Surrogate-model predictions

| crystal | method | remark | result |
|---|---|---|---|
| Bi (0001)/MoN (0001) (δ-MoN structure) interface | estimated r²SCAN+rVV10 | this method has passed no lab check, and failed one on pairs that react | interfacial cleavage energy 0.78 J/m^2 |
| P4/mcc NbTe4 (111)/Pn-3m SiC2N4 (111) junction | estimated r²SCAN+rVV10 | this method failed a lab check: work of separation | work of separation (WoS) 0.78 J/m^2 |
| P6/mmm YbSi2 (10-11)/P6_3/mmc Mg (10-10) junction | estimated r²SCAN+rVV10 | - | work of separation (WoS) 1.42 J/m^2 |
| F-43m YNiBi(110) on R-3m Ca2PI(10-14) | estimated r²SCAN+rVV10 | - | work of separation (WoS) 0.72 J/m^2 |
| P4/mmm PdHg (111)/I4/mmm K2HgO2 (001) junction | estimated r²SCAN+rVV10 | this method failed a lab check: work of separation | work of separation (WoS) 0.55 J/m^2 |
| Ce (001)/ZnO (11−20) (wurtzite structure) interface | estimated r²SCAN+rVV10 | this method failed a lab check: a work of adhesion's change between two substrates | interfacial cleavage energy 2.42 J/m^2 |
| P-31m Ta2N (10-10)/Pna2_1 CdP2 (010) junction | estimated r²SCAN+rVV10 | this method failed a lab check: work of separation | work of separation (WoS) 2.41 J/m^2 |
| Im-3m Ra (110)/P-42_1c Pd4S (100) junction | estimated r²SCAN+rVV10 | - | work of separation (WoS) 2.49 J/m^2 |